Surrogate-model predictions for known or invented materials (not simulated directly)

ML-HSE06 + SOC gives InAs0.125P0.4375Sb0.4375/In0.0625Al0.9375As on InAs0.375P0.625(001) (remark: this method failed a lab check) an electron barrier from the first layer into the second of 0.41 eV.

ML-r2SCAN gives orthorhombic ZrFeF (Pnma, orthorhombic) a shear modulus of 55 GPa.

ML-r2SCAN+rVV10 gives trigonal Cs2Ra5Pd2Te2 (P-3m1, trigonal) a bulk modulus of 11.8 GPa.

ML-r2SCAN+rVV10 predicts that I4/mmm SrGa4(112) deposited on Fm-3m MgO(100), coincidence cell 2 (remark: this method failed a lab check) has a work of separation of 0.53 J/m².

ML-r2SCAN+rVV10 gives Cs2CdGeTe4 (C2) a mean lattice thermal conductivity with one isotope of each element at 300 K by the Boltzmann equation in r2SCAN of 0.34 W/(m K).

ML-HSE06 + SOC gives In0.25Ga0.75As0.8125Sb0.1875/In0.375Ga0.625As0.5Sb0.5, strained to InAs0.375P0.625 (001) (remark: this method failed a lab check) an electron barrier from the first layer into the second of 0.20 eV.

ML-r2SCAN+rVV10 gives the (116) surface plane of tetragonal Al2TeS2 (I4_1md, tetragonal) an ionization potential of 5.68 eV.

ML-r2SCAN predicts that orthorhombic Ni2TeSe3 (Immm, orthorhombic) has a formation energy of -0.21 eV per atom.

ML-r2SCAN+rVV10 gives Cd(0001) on PdCoO2(01−11) (delafossite structure) (remark: this method failed a lab check) a work of separation of 1.65 J/m².

ML-HSE06 gives Sc3Ge3W3N13 (Cc) an electronic permittivity of 6.34.

ML-r2SCAN+rVV10 with HSE06 band edges gives the P6_3/mmc Co(10-10)/F-43m AlSb(111)A contact, coincidence cell 3 (remark: this method failed a lab check) an electron barrier of 0.98 eV.

ML-r2SCAN gives Ta17S2 (I4/mmm) a formation energy of -0.20 eV per atom.

ML-HSE06 + SOC gives InxGa1−xAs (x = 0.4375)/AlAs1−xSbx (x = 0.125), strained to In0.297Ga0.703As (110) (remark: this method failed a lab check) an electron barrier from the first layer into the second of 0.59 eV.

ML-r2SCAN+rVV10 gives the (111) surface plane of monoclinic CaLa2Te2Se2 (P2/m, monoclinic) a surface energy of 0.48 J/m².

ML-r2SCAN predicts that orthorhombic Na2Cr3TaS8 (Pmna, orthorhombic) has a formation energy of -1.19 eV per atom.

ML-r2SCAN+rVV10 with HSE06 band edges gives the Pnma Ni2Si(101)/P-3m1 CaMg2As2(10-11) contact (remark: this method failed a lab check) an electron barrier of 0.92 eV.